B20 PtGa by ML-r2SCAN → interband contribution to ε_2 at 0.75 eV 25.6
cubic Ca3Pd4Ga4 in I-43m by ML-r2SCAN → interband contribution to ε_2 at 0.75 eV 64
tetragonal Mn5Pd4Au in P4/mmm by ML-r2SCAN → interband contribution to ε_2 at 0.75 eV 27.4
hexagonal Sc2RhSi3 in P6/mmm by ML-r2SCAN → interband contribution to ε_2 at 0.75 eV 27.4
tetragonal UPTe in P4/nmm by ML-r2SCAN+rVV10 → interband contribution to ε_2 at 0.75 eV 22.9
monoclinic Pr2Rh3Pt3B4 in P2/m by ML-r2SCAN → interband contribution to ε_2 at 0.75 eV 35.2
La4GaAl in P21/m by ML-r2SCAN → interband contribution to ε_2 at 0.75 eV 55
Ba2Sn8Bi3 in P4/mmm by ML-r2SCAN+rVV10 → interband contribution to ε_2 at 0.75 eV 76
hexagonal Ca2ZnSn3 in P63/mmc by ML-r2SCAN → interband contribution to ε_2 at 0.75 eV 3.37
orthorhombic ScMgInSn in Pmmm by ML-r2SCAN → interband contribution to ε_2 at 0.75 eV 30.0
Ag2LaGeTe4 in I-4 by ML-r2SCAN+rVV10 → interband contribution to ε_2 at 0.75 eV 2.61
YTi5Si2B3 in Cm by ML-r2SCAN → interband contribution to ε_2 at 0.75 eV 29.5